Values estimated by a neural network for real and hypothetical materials (not first-principles results)

Er₂CTe (space group No. 166) was studied in ML-r2SCAN+rVV10, where its states at Fermi level equals 0.100 per eV per atom.